Rough figures, taken from calculations and perturbed at random.

Evaluating the segregation energy at the deepest site for Mn dissolved in Co (hcp) at 850 K with approximate r²SCAN gives -0.48 eV.
Note on lithium in titanium at 550 K: segregation energy at the deepest site with approximate r²SCAN is -0.24 eV.
The short answer is that the approximate r²SCAN segregation energy at the deepest site for bromine in ruthenium at 500 K is about -1.87 eV.
With the approximate r²SCAN functional, the segregation energy at the deepest site for fluorine in aluminum at 800 K works out to about -0.54 eV.
Modelling hydrogen in ruthenium at 850 K with approximate r²SCAN, one finds that the segregation energy at the deepest site is about -0.3 eV.
For tin in gold at 500 K, the approximate r²SCAN segregation energy at the deepest site is -0.62 eV.
